These calculated values have been blurred a little, so none is exact

* diamond, S_C substitution next to substitutional Si on the C sublattice: approximate HSE06 transition level above valence band (0/-1) 5.28 eV
* tetragonal SrTiO3, Mg atom occupying a Ti site: approximate HSE06 (remark: sensitive to the host's soft mode; the perfect host can distort, which the reference lacks; the host may rearrange around Mg_Ti(0)) 0/-2 ionization level above the VBM 0.76 eV
* α-Al2O3, titanium atom occupying an aluminum site beside silicon at an aluminum site: approximate HSE06 thermodynamic charge transition level (-1/-2) from the valence band 7.05 eV
* β-Ga2O3, substitutional fluorine on the oxygen sublattice beside a fluorine atom occupying an oxygen site: approximate HSE06 binding energy of the neutral pair -0.1 eV
* monoclinic HfO2, Mg_Hf substitution next to W at a Hf site: approximate HSE06 (remark: some electrons of W_Hf(-3) may be the host's own) binding energy (positive if they attract) (Fermi level at the conduction band's bottom) -0.73 eV
* Si in Fd-3m, interstitial O atoms with charge 0, diamond-cubic: approximate HSE06 (remark: At the highest saddle the closed shell isn't the lowest electronic state) rate-limiting migration barrier (in all three dimensions) 2.72 eV
* bromellite (BeO), F on O's site next to a vacancy of Be: approximate HSE06 position of the +1/0 level above the VBM 1.28 eV
* monoclinic ZrO2, nearest-neighbour pair of the Cl-on-O substitution and Y substituting for Zr: approximate HSE06 (remark: the host may rearrange around Cl_O–Y_Zr(+2)) thermodynamic charge transition level (+2/0) from the valence band 1.07 eV
* 2H-AlN, Ge at a site normally held by Al directly beside a single N vacancy: approximate HSE06 (remark: Ge_Al–v_N(-4) may not be converged) complex binding energy for total charge -4 3.63 eV
* zinc-blende BAs, Sb(i)(+1): approximate HSE06 migration energy (in all three dimensions) 3.33 eV
* β-Si3N4 in P63/m, substitutional Mg on the Si site immediately neighbouring one Mg atom in place of a host Si atom: approximate HSE06 (remark: the host may rearrange around Mg_Si–Mg_Si(0); the host may rearrange around Mg_Si–Mg_Si(-1)) (0/-1) level measured from the valence band maximum 1.33 eV
* W in Im-3m, Co hopping via vacancies, bcc, on W's site, paired with a vacancy of W: approximate r2SCAN migration barrier (in all three dimensions) 2.16 eV
* periclase (MgO), Ti substituting for Mg and substitutional F on the O site on neighbouring sites: approximate HSE06 neutral-state association energy 0.72 eV
* bixbyite In2O3, Si on In's site next to Zr on In's site: approximate HSE06 charge-neutral pair binding energy -0.19 eV
* Si2N2O, Ni(i) in charge state +1, orthorhombic, unpaired electrons: 1: approximate HSE06 diffusion barrier (along [0 0 1]) 0.13 eV
* InGaZnO4 in P2/m, diffusing Mn interstitials with charge +2, ordered crystalline, unpaired electrons: 5: approximate r2SCAN (remark: In r2SCAN a form with the displaced host atom further from the guest, or the host further rearranged, lies up to 0.4 eV below the lowest compact form) energy barrier for diffusion (excluding formation) (along [0 1 0]) 0.63 eV